Estimates, from a fitted model

# ML-estimated volume per atom [Å³/atom]; ML-estimated heat of formation [eV/atom]; ML-estimated bulk modulus [GPa]; ML-estimated shear modulus [gigapascals]; ML-estimated melting point [kelvin]
Mn6H11C6Si2Cl13 = 16.96, -0.76, 19, 9.4, 584
B17H10S = 9.41, -0.15, 25, 18.4, 763
Na3Sr3GaSb4 = 31.6, -0.79, 31, 17.3, 1201
NdH6C2.7N0.3O9 = 10.37, -1.58, 33, 15.2, 668
CaMg2In2N4 (Cm) = 13.76, -0.64, 110, 66, 1640
Cr1.99Hf0.01Te3 (P-31c) = 24.3, -0.39, 44, 27.6, 1222
Ga5Mn2Si5 = 15.42, -0.18, 110, 72, 1010
H3O2C3BrN4 = 11.83, -0.02, 12, 7.0, 386
K3Lu2V3Cr3O21 = 15.02, -2.40, 48, 21.6, 1203
Cs2LiCl3 = 31.1, -2.25, 19, 9.0, 774
SrZr2PbO6 = 14.06, -3.16, 150, 79, 2193
NiP3Au2 = 16.52, -0.20, 120, 38.5, 1029
Co4Pd = 11.92, -0.01, 190, 78, 1630
Y3LaBi4O12 = 15.85, -2.53, 80, 40.8, 1615
tetragonal TiAg4 (I4/m) = 16.84, 0.00, 110, 37.2, 1171
BiH7Pd4SCl2O2 = 13.30, -0.59, 42, 14.2, 715